Compound, Space group, Functional, ħω_p [eV]
TbY2Mg8Ni2Sn2, P-3m1, ML-DFT (r2SCAN), 2.92